Compound; Symmetry; Functional; Absorption cross section per unit volume of a small sphere in water from 400 to 700 nm [μm²/μm³]
monoclinic Cu23NiWY6; C2, no. 5; ML-DFT (r2SCAN); 19
tetragonal As3BaNi4; P4/mmm, no. 123; ML-DFT (r2SCAN); 29
ReTiMoRh; F-43m; ML-DFT (r2SCAN); 7.6
tetragonal Ca8LiPt2; P42mc, no. 105; ML-DFT (r2SCAN); 62
tetragonal Al3BaGa3InLa10; P42/m, no. 84; ML-DFT (r2SCAN); 18
Zr2OsZn; P21/m; ML-DFT (r2SCAN); 13
Ca2Sc3FAs4; R-3; ML-DFT (r2SCAN); 10
LaZr4Zn5; P4/mmm; ML-DFT (r2SCAN); 14
hexagonal BLaOs4; P6/mmm, no. 191; ML-DFT (r2SCAN); 12
Cu2V7Ga2; C2/m; ML-DFT (r2SCAN); 10
YRuAuSi2; I-4m2; ML-DFT (r2SCAN); 19
monoclinic GaPt10Rh3Sr2Tm2; P2/m, no. 10; ML-DFT (r2SCAN); 15
cubic LiMn2S4; Fd-3m, no. 227; ML-DFT (r2SCAN); 13
orthorhombic Ag6In6La; Immm, no. 71; ML-DFT (r2SCAN); 13
tetragonal HfP5Y4; I4/mmm, no. 139; ML-DFT (r2SCAN); 12
tetragonal Al3Ba2MgSb4; P-4m2, no. 115; ML-DFT (r2SCAN); 11
hexagonal BCu3Pt5; P63/mcm, no. 193; ML-DFT (r2SCAN); 18
tetragonal Au2MnV; P4/mmm, no. 123; ML-DFT (r2SCAN); 15
tetragonal Cu4FeW5; P4/mmm, no. 123; ML-DFT (r2SCAN); 12
MgRh3Ga2; P4/mmm; ML-DFT (r2SCAN); 17
tetragonal Ir4PtSi3Ti2; P-4m2, no. 115; ML-DFT (r2SCAN); 10
tetragonal O6SrTa4; P4/mmm, no. 123; ML-DFT (r2SCAN); 17
tetragonal CuSeSnTi; P4/nmm, no. 129; ML-DFT (r2SCAN); 15
tetragonal AlMg6Pd; I4/mmm, no. 139; ML-DFT (r2SCAN); 8.8
YMg4Pt2; P42/mnm; ML-DFT (r2SCAN); 23
LaMg3Ge2; C2/m; ML-DFT (r2SCAN); 12
V5Al4; I4/mmm; ML-DFT (r2SCAN); 10
orthorhombic Bi6PaS4; Cmcm, no. 63; ML-DFT (r2SCAN); 12
hexagonal Al3AuTi2; P63/mmc, no. 194; ML-DFT (r2SCAN); 15
Ba2AgAu6Si; R-3m; ML-DFT (r2SCAN); 26
monoclinic Ge2La2Ni; C2/m, no. 12; ML-DFT (r2SCAN); 15
hexagonal In3PdSi2Sr3; P-62m, no. 189; ML-DFT (r2SCAN); 16